Neural-network predictions for known or invented materials (not first-principles results)

formula; symmetry; case; functional; m_e* [mₑ]
Ti2SnO6; C2/c; carriers: electrons; ML-HSE06 with spin-orbit coupling where it matters, over all directions; 1.78
C₂H₆PoI₂; No. 25; -; ML-r2SCAN+rVV10; 0.62
FrK₂VO₄; No. 121; -; ML-r2SCAN+U; 1.34
Rb₄Ga₃Ge₂AsS₁₂; No. 31; -; ML-HSE06 with spin-orbit coupling where it matters; 1.64